About these data: all values are estimated by a machine-learned model of the named method and are neither calculated nor measured. Some random noise has been added.

When Cu at an interstitial site located at the Si (100)/V3Ir boundary (remark: an idealized interface) is treated with ML-estimated r2SCAN, the dopant segregation energy (best interface site relative to the semiconductor interior, negative if the interface is preferred) is -1.85 eV.
We report the ML-estimated r2SCAN segregation energy (energy change on moving the dopant from inside the semiconductor to its most stable interface site) for a single Se atom replacing Si at the interface between Bi (arsenic type) and Si (100) (remark: an idealized interface) as -2.06 eV.
Question: For substitutional Sb at the Si (111) face beneath a layer of TiGe2 (remark: an idealized interface), what is the best-site segregation energy (interface minus semiconductor interior) in ML-estimated r2SCAN? Answer: about -0.4 eV.
Property: interfacial segregation energy; system: the PtAl2 (relaxed from COD 9009032)/Ge (100) interface with the Ag interstitial (remark: an idealized interface); ML-estimated r2SCAN value: -1.8 eV.
With the ML-estimated r2SCAN functional, the segregation energy (negative when the best interface site is more stable than a site inside the semiconductor) for an interface between PtGe and Si (100) containing the C_i defect (remark: an idealized interface) works out to -2.1 eV.
